Machine-learning estimates, not calculations

the Mo(110)/CaGeN2(110) interface was studied in surrogate r²SCAN+rVV10 (remark: this method failed a lab check: work of separation), where its work of separation equals 2.66 J m⁻².
Hf(0001) on MoSi2(001) (molybdenum disilicide structure) was studied in surrogate r²SCAN+rVV10 (remark: this method has passed no lab check, and failed one on pairs that react), where its work of separation equals 4.25 J m⁻².
Within surrogate r²SCAN+rVV10, the TeO3(01-12)/monoclinic BiVO4(010) interface is found to have a work of separation of 1.88 J m⁻².
Within surrogate r²SCAN+rVV10, the YGe(111)/SrCu2O2(100) interface (remark: this method failed a lab check: work of separation) is found to have a work of separation of 1.39 J m⁻².